Machine-learning estimates, not calculations

Compound	Space group	Case	Theory	Result
α-Al2O3	-	I(O) diffusing via V(O) in charge state +3	ML-predicted r2SCAN	kinetic barrier to long-range diffusion 2.87 eV
In2O3	Ia-3	phosphorus hopping via vacancies, bixbyite, on O's site, paired with a vacancy of O, charge +1	ML-estimated r2SCAN	migration enthalpy 2.2 eV